Values estimated by a neural network.

With ML-r²SCAN+rVV10 with HSE06 band edges, we obtain for Pna21 ZnGeN2(010) on P4/mmm K2PdCl4(001) a valence offset (film less substrate) of 0.18 eV.
With ML-r²SCAN+U, we obtain for Li4Zn2Si3O10 (space group C2/c) a formation energy of -2.61 eV/atom.
With ML-r²SCAN with HSE06 band edges, we obtain for Ca5Au2 in contact with AlN (000-1) (remark: this method failed a lab check) an electron barrier of 2.39 eV.
With ML-r²SCAN with hybrid band edges, we obtain for an amorphous AlGaO3 gate dielectric on 1L-MoS2 (remark: a learned potential made the glass; this method failed a lab check) an electron barrier of 1.02 eV.
With ML-r²SCAN+rVV10 with HSE06 band edges, we obtain for CuPd (110) on orthorhombic perovskite-type LaScO3 (001) an electron barrier of 2.93 eV.
With ML-r2SCAN meta-GGA, we obtain for SnNi2Nb2 (space group Cmmm) a plasma frequency of 4.22 eV.
With ML-r2SCAN meta-GGA, we obtain for Co6Sr3Si4Ge2 (space group P1) a plasma frequency of 2.42 eV.
Calculations on amorphous Y39Al35Si17Sc9 oxide with ML-r2SCAN meta-GGA (remark: a learned potential made the glass) yield a predicted gap with tail states of 4.40 eV.
With an ML model of the study of adsorption in HSE06 (starting from r²SCAN's structures), we obtain for the (0001) face of Pt2Zn9Zr2Li2 (space group P-3m1) an adsorption energy of Cl by HSE06 of -1.61 eV.
With ML-r2SCAN meta-GGA, we obtain for amorphous Si0.87Y0.13O1.267N0.445 (remark: a learned potential made the glass) a formation energy of -2.45 eV/atom.
With ML-r²SCAN+rVV10, we obtain for amorphous 45.5Ga2O3–17.1Al2O3–29.3WO3–8.1MgO (mol%) (remark: a learned potential made the glass) a density of 5.03 g/cm³.
With ML-r²SCAN+U, we obtain for Sr11VS24 (space group P1) a predicted band gap of 0.90 eV.
Calculations on Ba6Al4Ga3B3O21 (space group P21) with ML-HSE06 hybrid DFT yield a formation energy of -2.81 eV/atom.
With ML-r²SCAN+rVV10, we obtain for CdSeNCl (space group P63mc) a formation energy of -0.42 eV/atom.
With an ML model of a dielectric-dependent hybrid + spin-orbit coupling, we obtain for a β-Al0.75Ga1.25O3/β-Al0.25In0.5Ga1.25O3 heterostructure on a (001) β-Ga2O3 substrate (remark: this method failed a lab check) an electron barrier from the first layer into the second of -0.82 eV.
With ML-r²SCAN+rVV10, we obtain for monoclinic Ga2O3 (100) on orthorhombic BaTiO3 (010), fit 3 (remark: this method failed a lab check) a work of separation of 0.87 J/m².
With ML-r2SCAN meta-GGA, we obtain for a film of crystalline Co on amorphous HfO2 (remark: a learned potential made the glass; this method failed a lab check) an effective work function of 4.46 eV.
Calculations on a Si0.5625Ge0.4375/Si0.9375Sn0.0625 heterostructure on a (001) In0.375Ga0.625As substrate with ML-HSE06 + spin-orbit coupling (remark: this method failed a lab check) yield a hole barrier from the first layer into the second of 0.15 eV.
With ML-r²SCAN+U and HSE06, we obtain for V2FeO6 (space group C2/m) an electronic permittivity of 5.23.
Calculations on the (01-1) face of HgGeF6 (space group P-1) (from the bulk band edges) with ML-HSE06 hybrid DFT yield an ionization potential of 10.87 eV.
Calculations on amorphous As33S67 with an ML model of a learned potential yield a density of 2.79 g/cm³.
Calculations on the (001) face of Au13AgMg8Pd2 (space group Cmm2) with ML-r2SCAN meta-GGA yield a surface energy of 0.98 J/m2.
With ML-r2SCAN meta-GGA, we obtain for V5TcB6W2 (space group I-42m) a shear modulus of 213 GPa.
With ML-r²SCAN+rVV10, we obtain for K2SnGe17Pd3Se8 (space group P-3m1) a predicted band gap of 0.10 eV.
With ML-r2SCAN meta-GGA, we obtain for GaPdMn (space group P63/mmc) a formation energy of -0.51 eV/atom.
Calculations on the (110) surface of Zr4Pb3C2 (space group Fmm2) with ML-r2SCAN meta-GGA yield a surface energy of 1.07 J/m2.
With ML-r2SCAN meta-GGA, we obtain for the (103) face of AgBaTeF (space group P4/nmm) a surface energy of 0.44 J/m2.
With ML-r²SCAN+rVV10, we obtain for amorphous 63.7SiO2–25P2O5–11.2TiO2 (mol%) (remark: a learned potential made the glass) a formation energy of -2.70 eV/atom.
Calculations on silicon on the vanadium site (Si_V) in AgVO3 (silver metavanadate) (space group Cm) with ML-HSE06 hybrid DFT (remark: further charges may be stable) yield a transition level above valence band (0/-1) of 0.80 eV.
With ML-r2SCAN meta-GGA, we obtain for amorphous 66Ta2O5–26Y2O3–8Nb2O5 (mol%) (remark: a learned potential made the glass) a static dielectric constant of 19.0.
With an ML model of a dielectric-dependent hybrid + spin-orbit coupling, we obtain for NaTaO3/LaAl0.5Sc0.5O3 on SrTiO3(001) (remark: this method failed a lab check) a hole barrier from the first layer into the second of -0.21 eV.
Calculations on NbSn2 in contact with 3C-SiC (110) with ML-r²SCAN with HSE06 band edges (remark: this method failed a lab check) yield an electron barrier of 0.49 eV.